Crystal & Space group & System & Method & Remark & Result \\
\hline
YVO4 & I41/a & Mg on Y's site & an ML model of the study of a defect (r2SCAN, against HSE06's band edges) & further charges may be stable & defect formation energy (DFE) with E$_{F}$ at the center of the band gap, under defect-favoring growth conditions 1.22 eV \\
AlTaO4 & Pbcn & interstitial Ru & an ML model of the study of a defect (r2SCAN, against HSE06's band edges, with one trapped carrier's self-interaction removed) & further charges may be stable & defect formation energy (DFE) with E$_{F}$ at the center of the band gap, under defect-favoring growth conditions 2.16 eV \\
fluorite CaF$_{2}$ & - & La atom occupying a Ca lattice site, in the growth limit that most favours this defect & ML-r2SCAN with HSE06 band edges & further charges may be stable & formation energy with the Fermi level at midgap -2.24 eV \\
In1 La1 O4 Sr1 & Pca2$_{1}$, #29 & F atom occupying an O lattice site, in the growth limit that most favours this defect & ML-r2SCAN with HSE06 band edges & further charges may be stable & formation energy with the Fermi level at midgap 0.14 eV \\
Al1 O4 P1 & P2$_{1}$/m, #11 & native O interstitial, in the growth limit that most favours this defect & ML-r2SCAN with HSE06 band edges & further charges may be stable & formation energy with the Fermi level at midgap 3.10 eV \\
RbZn2AlTe4 & I-42m & Zn vacancy, in the growth that favours it most & ML-r2SCAN+rVV10 with HSE06 band edges & further charges may be stable & formation energy with the Fermi level at midgap 0.33 eV \\
O4 Sc1 Ta1 & P2/c, #13 & Li in an interstitial position & an ML model of the study of a defect (r2SCAN, against HSE06's band edges) & further charges may be stable & defect formation energy (DFE) with E$_{F}$ at the center of the band gap, under defect-favoring growth conditions -0.65 eV \\
O6 Pt1 Sr2 Ti1 & P2$_{1}$/c, #14 & La atom occupying a Sr lattice site & an ML model of the study of a defect (r2SCAN, against HSE06's band edges, with one trapped carrier's self-interaction removed) & further charges may be stable & defect formation energy (DFE) with E$_{F}$ at the center of the band gap, under defect-favoring growth conditions 0.10 eV \\